Learned estimates of DFT results

When AcBH6 [Pm] is calculated with ML-r2SCAN shifted to the HSE06 gap, the birefringence at 589 nm is 0.035.